Estimated by a model fitted to DFT

compound & theory & remark & work of separation [J/m²] \\
\hline
P6/mmm MgB2(10-11) on P-3m1 MgO2H2(0001) & surrogate r²SCAN+rVV10 & this method failed a lab check: work of separation & 0.4 \\
Fd-3m LaPt$_{2}$(110)/Pnma MoO$_{3}$(100) stack & surrogate r²SCAN+rVV10 & this method failed a lab check: work of separation & 2.8 \\
C2/c Cu6Sn5(100) on R-3m B(11-20) & surrogate r²SCAN+rVV10 & this method failed a lab check: work of separation & 2.6 \\
R-3m CuFeO$_{2}$(01-12)/Pm-3m BaSnO$_{3}$(100) stack & surrogate r²SCAN+rVV10 & - & 1.84 \\
LaAlO$_{3}$(11−20)–Ni(111) interface & surrogate r²SCAN+rVV10 & this method failed a lab check: a work of adhesion's change between two substrates & 1.45 \\
Pm-3n Mo$_{3}$Si(110)/P6/mmm YSi$_{2}$(10-10) stack & surrogate r²SCAN+rVV10 & - & 4.76 \\
SrMoO$_{4}$(112)–Be(0001) interface & surrogate r²SCAN+rVV10 & this method failed a lab check: a work of adhesion's change between two substrates & 0.8 \\
Al(001) on Li2SiO3(100) (lithium metasilicate structure) & surrogate r²SCAN+rVV10 & this method failed a lab check: a work of adhesion's change between two substrates & 0.47 \\
Pm-3m ThTe(110)/P6$_{3}$/mcm Zr$_{5}$Si$_{3}$(10-10) stack & surrogate r²SCAN+rVV10 & - & 2.63 \\
Fm-3m CaTe(100) on Fd-3m C(100) & surrogate r²SCAN+rVV10 & - & 1.16 \\
Pm-3m TlBr(110) on Pn-3m SiC2N4(110) & surrogate r²SCAN+rVV10 & - & 0.15 \\
Pm-3m FeCo(110)/Pnma Sr$_{2}$Sn(001) stack & surrogate r²SCAN+rVV10 & this method failed a lab check: work of separation & 1.86 \\
P-43n Ag$_{3}$PO$_{4}$(110)/P-1 HfZrO$_{4}$(001) [baddeleyite (001)] stack & surrogate r²SCAN+rVV10 & - & 1.19 \\
Pm-3m SrTl(100)/Cmcm LaRh(010) stack & surrogate r²SCAN+rVV10 & - & 1.89 \\
Pm-3m YPd3(111) on C2/m Hf2Te(100) & surrogate r²SCAN+rVV10 & - & 2.36 \\
Pm-3m YbHg(110)/I4$_{1}$/a CaZnF$_{4}$(001) stack & surrogate r²SCAN+rVV10 & this method failed a lab check: work of separation & 1.41 \\
R-3m RbSmSe$_{2}$(0001)/F-43m GaP(111)B stack & surrogate r²SCAN+rVV10 & - & 0.51 \\
C2/m NbSb2(10-1) on Fd-3m C(110) & surrogate r²SCAN+rVV10 & this method failed a lab check: work of separation & 2.07 \\
Fm-3m ErSb(100)/P6$_{3}$/mmc Re(10-10) stack & surrogate r²SCAN+rVV10 & - & 2.77 \\
Cu(001) on S-ended Ti2SC(0001) (211 MAX structure) & surrogate r²SCAN+rVV10 & this method has passed no lab check, and failed one on pairs that react & 2.07 \\
I4/mmm ZrH$_{2}$(101)/R-3m Bi(0001) stack & surrogate r²SCAN+rVV10 & - & 0.76 \\
I-42d AgGaTe2(110) on Pnma PbCl2(101) & surrogate r²SCAN+rVV10 & - & 0.44 \\
P-3m1 Cs$_{2}$PtC$_{2}$(11-20)/R-3m CsICl$_{2}$(01-12) stack & surrogate r²SCAN+rVV10 & - & 0.41 \\
Fm-3m ScB$_{12}$(110)/Pnma GeSe(001) stack & surrogate r²SCAN+rVV10 & this method failed a lab check: work of separation & 1.32 \\